# Surrogate-model predictions (not simulated directly)

Calculations on CaPd6Cu in Fm-3m with ML-DFT (r2SCAN) (remark: probably metallic, and in good metals electrons carry most of the heat) yield a lower limit of lattice thermal conductivity of 0.721 W/m·K. With ML-r2SCAN+rVV10, we obtain for La4ScGa2Se in P2/m an elastic constant C44 of 30.5 GPa. Calculations on triclinic BaMg2Cd3CuO7 in P-1, #2 (temp. 300 K) with ML-DFT (r2SCAN) yield a heat-carrier mean free path (median) of 16.5 nm. With ML-DFT (r2SCAN), we obtain for TiPdPtAl in P4mm an elastic constant C12 of 120 GPa. With ML-DFT (r2SCAN), we obtain for Ge4Mg in P-3 an atomization energy per atom of 3.43 eV/atom. Calculations on tetragonal AgMg2InTe4 in I-42m, #121 with ML-r2SCAN+rVV10 and r2SCAN yield an elastic constant C11 of 50 GPa. With ML-DFT (r2SCAN), we obtain for trigonal CaMg3Cu11Ge in P-3m1, #164 a R at λ = 550 nm of 67.7 %. With ML-hybrid DFT (HSE06), we obtain for orthorhombic LiScP4O12 in Cmcm, #63 a n_max − n_min of 0.023. With ML-r2SCAN+rVV10, we obtain for triclinic ordered In0.125Ga0.875SeS3 in P-1, #2 (temp. 300 K) a percentage of κ_lat carried by phonon coherences of 16.4. With ML-r2SCAN+rVV10 shifted to the HSE06 gap, we obtain for cubic Tl3NbSe4 in I-43m, #217 an estimated excess of the optical onset over the energy gap of 0.145 eV. With ML-r2SCAN+rVV10, we obtain for an orthorhombic AuSn4(010)/rhombohedral RbLaSe2(10-14) stack a shortest distance across the interface of 2.71 Å. Calculations on orthorhombic Na(NH3)I in Cmc21, #36 with ML-r2SCAN+rVV10 yield a magnetic moment per atom of 0.000 μ_B/atom. Calculations on Fr4Te3O10 in I4/mmm with ML-DFT (r2SCAN) yield a volume of 18.4 Å³/atom. Calculations on TiNiAs2 in Fmm2 with ML-DFT (r2SCAN) yield a modulus of elasticity in tension of 167 GPa. With ML-HSE06 + SOC, we obtain for the In0.1875Al0.8125N/Al0.3125Ga0.6875N heterojunction on Al0.5Ga0.5N(10−10) an estimated band gap Eg of In0.1875Al0.8125N of 3.81 eV. Calculations on tetragonal Mn3Fe2Ge6O11 in I4, #79 with ML-r2SCAN+U yield an electron effective mass mn* (density of states) of 0.79 m_e. With ML-DFT (r2SCAN), we obtain for monoclinic AlCu2Pt6Rh2 in C2/m, #12 a ρλ product along the least favorable axis of 16.6 ×10⁻¹⁶ Ω m². With ML-DFT (r2SCAN), we obtain for La3Mg2In in Cmmm an elastic constant C66 of 7.7 GPa. With ML-DFT (r2SCAN), we obtain for Li2La5Be12Pd3 in I-4 a R_min at the reflectivity dip of 51.7 %. With ML-DFT (r2SCAN), we obtain for monoclinic Li5V2N5 in C2/m, #12 a volume of 10.01 Å³/atom. Calculations on Y8GeAs3Te3 in R-3m with ML-r2SCAN+rVV10 yield an imaginary part of the interband dielectric function at 1 eV of 8.7. With ML-r2SCAN+rVV10, we obtain for MnC4O5N in C2/c an electron effective mass mn* (density of states) of 7.3 m_e. With ML-DFT (r2SCAN), we obtain for orthorhombic ordered Mg0.5Zn0.5S in Pna21, #33 a square of the maximum thickness-mode electromechanical coupling factor of 2.14 %. Calculations on tetragonal NiAs2O4 in P42/mbc, #135 with ML-r2SCAN + SOC yield a spin-splitting strength α in the conduction band of 0.0000 eV Å.